To the reader: each result here is what a machine-learned model estimates the named functional would give, not a calculation or measurement. Some random noise has been added.

The surrogate r²SCAN number for the segregation energy (negative when the best interface site is more stable than a site inside the semiconductor) of Bi on Si (111) with the Sn-on-Si substitution at the interface (remark: an idealized interface) is -0.1 eV.
For the interface between Zn (0001) and TiSi<sub>2</sub> (001) (C49 structure) containing 5.6 atoms/nm² of Cr (remark: this method has passed no lab check, and failed one on pairs that react), surrogate r2SCAN+rVV10 gives the relaxed separation energy per unit area as 2.4 J/m².
Surrogate r²SCAN interface segregation energy (referenced to the dopant inside the semiconductor, negative if the best interface site attracts it) for In occupying one Si site sitting between the GdSi film and the Si (110) surface (remark: an idealized interface): about -2.1 eV.
The surrogate HSE06 prediction for the association energy (neutral defects, isolated defects minus complex) of an As_{O}-Cr_{Be} pair in wurtzite beryllia is 6.96 eV.
The binding energy of the complex for neutral pair from neutral constituents (isolated defects minus complex) for the Ta_i-Ca_Ge associate in germanium, according to surrogate HSE06, is about 2.1 eV.
The surrogate r²SCAN data give the segregation energy per dopant atom for a single Cu interstitial at the interface between Hf<sub>3</sub>Ge<sub>2</sub> and Si (100) (remark: an idealized interface) as -1.08 eV.
The surrogate r²SCAN segregation energy (dopant energy at the best interface site minus that inside the semiconductor) for the Au interstitial at the interface of Ge (100) with an overlayer of Er<sub>5</sub>Si<sub>3</sub> (remark: an idealized interface) is -3.4 eV.
